# ML estimates for materials that may not exist

Within ML-r²SCAN with HSE06's shift, a-Se0.44Sb0.33Zr0.23 (remark: a learned potential made the glass; this method failed a lab check) is found to have a predicted E_Tauc of 1.19 eV.
Within ML-r²SCAN with HSE06's shift, a-Se0.37Ge0.35Te0.28 (remark: a learned potential made the glass; this method failed a lab check) is found to have a predicted E_Tauc of 0.85 eV.
a-Te0.8Si0.11Sb0.09 was studied in ML-r²SCAN with HSE06's shift (remark: a learned potential made the glass; this method failed a lab check), where its predicted E_Tauc equals 0.69 eV.
amorphous Si86Ca14 oxynitride with 32% N was studied in ML-r²SCAN with HSE06's shift (remark: a learned potential made the glass; this method failed a lab check), where its predicted E_Tauc equals 5.46 eV.
Within ML-r²SCAN with HSE06's shift, a-Te0.49Sb0.29Ga0.18Se0.04 (remark: a learned potential made the glass; this method failed a lab check) is found to have a predicted E_Tauc of 0.74 eV.
Within ML-r²SCAN with HSE06's shift, a-Si0.97W0.03Ox (remark: a learned potential made the glass; this method failed a lab check) is found to have a predicted E_Tauc of 6.28 eV.
a-S0.78Si0.18Ag0.04 was studied in ML-r²SCAN with HSE06's shift (remark: a learned potential made the glass; this method failed a lab check), where its predicted E_Tauc equals 2.24 eV.
Within ML-r²SCAN with HSE06's shift, a-Nb0.46Si0.41Hf0.13O2.23 (remark: a learned potential made the glass; this method failed a lab check) is found to have a predicted E_Tauc of 4.51 eV.